A fitted model's guesses for materials that may not exist (not calculations).

Os$_{5}$Ge in P$\bar{6}$2m, #189 was studied in ML-r²SCAN, where its atomization energy per atom equals 7.1 eV per atom.
YZnAl$_{2}$ in Cmcm, #63 was studied in ML-r²SCAN, where its atomization energy per atom equals 3.6 eV per atom.
Hf$_{2}$VZn$_{2}$B$_{2}$Rh$_{5}$ in P4/mmm, #123 was studied in ML-r²SCAN, where its atomization energy per atom equals 5.7 eV per atom.
Ca$_{7}$Cu$_{2}$Si$_{2}$As$_{4}$Pt$_{2}$ in C2/m, #12 was studied in ML-r²SCAN, where its atomization energy per atom equals 4.2 eV per atom.
Within ML-r²SCAN, Mn$_{3}$TeO$_{6}$ in R$\bar{3}$, #148 is found to have an atomization energy per atom of 4.6 eV per atom.
InSe$_{3}$ in R$\bar{3}$m, #166 was studied in ML-r2SCAN+rVV10, where its atomization energy per atom equals 3.0 eV per atom.
Within ML-r²SCAN, Hf$_{2}$Cr$_{4}$B$_{3}$W in R3, #146 is found to have an atomization energy per atom of 5.6 eV per atom.
Within ML-r²SCAN, La$_{2}$MgZn$_{2}$Ga in C2/c, #15 is found to have an atomization energy per atom of 3.0 eV per atom.
Within ML-r²SCAN, Ta$_{3}$Nb$_{6}$Cr$_{3}$C$_{11}$ in Immm, #71 is found to have an atomization energy per atom of 7.3 eV per atom.
Sr$_{3}$TaNb$_{3}$Te$_{8}$ in R$\bar{3}$m, #166 was studied in ML-r²SCAN, where its atomization energy per atom equals 4.3 eV per atom.
Within ML-r2SCAN+rVV10, Ca$_{4}$SnPd$_{3}$PtPb$_{3}$ in P4/n, #85 is found to have an atomization energy per atom of 4.1 eV per atom.
YInS$_{3}$ in R$\bar{3}$, #148 was studied in ML-r2SCAN+rVV10, where its atomization energy per atom equals 4.8 eV per atom.
Within ML-r²SCAN, Ca3Mg3Mn2Pt in P-42m is found to have an atomization energy per atom of 2.8 eV per atom.
Within ML-r2SCAN+rVV10, Sc$_{14}$Ge$_{7}$IrS$_{11}$ in R$\bar{3}$m, #166 is found to have an atomization energy per atom of 5.5 eV per atom.
Within ML-r2SCAN+rVV10, Nb10Ru3S26 in P31m is found to have an atomization energy per atom of 5.4 eV per atom.
SrMn$_{2}$PN in Cmcm, #63 was studied in ML-r²SCAN, where its atomization energy per atom equals 4.2 eV per atom.
Within ML-r²SCAN, Mg$_{6}$Zn$_{10}$FeReNi$_{6}$ in Cmm2, #35 is found to have an atomization energy per atom of 2.8 eV per atom.
Within ML-r²SCAN, Ta2SiO3 in C2/c is found to have an atomization energy per atom of 7.0 eV per atom.
Sr$_{6}$Ag$_{2}$Hg in Immm, #71 was studied in ML-r²SCAN, where its atomization energy per atom equals 2.1 eV per atom.
Within ML-r2SCAN+rVV10, C$_{15}$H$_{17}$NO$_{5}$S$_{2}$ in P2$_{1}$, #4 is found to have an atomization energy per atom of 4.8 eV per atom.
Within ML-r2SCAN+rVV10, Mg2SnGeTe4 in Cm is found to have an atomization energy per atom of 3.2 eV per atom.
Within ML-r²SCAN, YSc$_{2}$ZnCo$_{2}$ in P$\bar{3}$m1, #164 is found to have an atomization energy per atom of 4.1 eV per atom.
Mg$_{2}$Pd$_{3}$Ag in P$\bar{3}$m1, #164 was studied in ML-r²SCAN, where its atomization energy per atom equals 3.6 eV per atom.
Within ML-r²SCAN, Ba2Pd5As3 in I-4m2 is found to have an atomization energy per atom of 4.1 eV per atom.
Within ML-r²SCAN, BaMgGaAl$_{2}$ in Imm2, #44 is found to have an atomization energy per atom of 3.1 eV per atom.
Li$_{3}$TaSe$_{4}$ in P$\bar{4}$3m, #215 was studied in ML-r²SCAN, where its atomization energy per atom equals 4.0 eV per atom.
Within ML-r²SCAN, SnGe$_{23}$O$_{48}$ in Cmmm, #65 is found to have an atomization energy per atom of 5.0 eV per atom.
Within ML-r2SCAN+rVV10, Cs$_{7}$TaAg$_{7}$H$_{14}$Br$_{3}$F$_{28}$ in P$\bar{1}$, #2 is found to have an atomization energy per atom of 3.6 eV per atom.
Within ML-r2SCAN+rVV10, Tl6In4Ge5Te12S4 in Cc is found to have an atomization energy per atom of 3.2 eV per atom.
La4NiSn3 in Pmm2 was studied in ML-r²SCAN, where its atomization energy per atom equals 4.5 eV per atom.
Mn$_{7}$Ge in P2$_{1}$/m, #11 was studied in ML-r²SCAN, where its atomization energy per atom equals 3.4 eV per atom.
Nb2InSiAsS5 in R3m was studied in ML-r2SCAN+rVV10, where its atomization energy per atom equals 4.9 eV per atom.